Rough figures, taken from calculations and perturbed at random.

For the pairing energy ((Ba_Hf–C_O)′′ formed from Ba_Hf′′ + C_O×, energy cost of separating the pair) for the complex formed by C substituting for O and Ba substituting for Hf in monoclinic hafnium(IV) oxide (remark: Ba_Hf–C_O(-2) has rearranged away from the named sites; the host may rearrange around Ba_Hf–C_O(-2)), the approximate HSE06 value is 2.28 eV.
The approximate HSE06 data give the pairing energy (E_F at midgap, energy cost of separating the pair) for the complex formed by interstitial H and Ga substituting for Cd in CdTe (cadmium(II) telluride) as about 0.2 eV.
With the approximate HSE06 functional, the pairing energy ((C_B–Va_N)× formed from C_B× + Va_N×, energy cost of separating the pair) for C on B's site next to a vacancy of N in h-BN (P63/mmc) (remark: C_B–v_N can rearrange into a lower defect) works out to about 2.29 eV.
Applied to the complex formed by Mg substituting for Hf and Al substituting for Zr in HfZrO₄ (hafnium zirconate) (No. 7, compositionally ordered alloy) (remark: Al_Zr–Mg_Hf can rearrange into a lower defect), approximate r²SCAN gives the pairing energy ((Al_Zr–Mg_Hf)′′′ formed from Al_Zr′ + Mg_Hf′′, energy cost of separating the pair) as about 0.02 eV.
The table lists the approximate HSE06 pairing energy ((Si_Zr–Ta_Zr)•• formed from Si_Zr• + Ta_Zr•, energy cost of separating the pair) for the complex formed by Ta substituting for Zr and Si substituting for Zr in monoclinic zirconium(IV) oxide as 0.64 eV.
For the pairing energy ((Hf_In–Mo_In)••• formed from Hf_In• + Mo_In••, energy cost of separating the pair) of the complex formed by Mo substituting for In and Hf substituting for In in bixbyite diindium trioxide (No. 206), approximate PBE0 yields about -0.28 eV.
If approximate HSE06 is used for the complex formed by interstitial H and O substituting for N in beta-trisilicon tetranitride (remark: the host may rearrange around O_N–H_i(0)), the resulting pairing energy (E_F at midgap, energy cost of separating the pair) is about 1.23 eV.
Q: What is the approximate HSE06 pairing energy ((C_O–F_O)••••••• formed from C_O•••••• + F_O•, energy cost of separating the pair) for C on O's site next to F on O's site in monoclinic HfO2 (P21/c) (remark: C_O–F_O(+7) has rearranged away from the named sites; C_O–F_O(+7) may not be converged; the host may rearrange around C_O(+6); C_O(+6) may not be converged)? A: -1.49 eV.
What does approximate r²SCAN give for the pairing energy ((Al_Ge–Si_Ge)′ formed from Al_Ge′ + Si_Ge×, energy cost of separating the pair) of the complex formed by Si substituting for Ge and Al substituting for Ge in alpha-quartz germanium(IV) oxide (No. 152)? 0.04 eV.
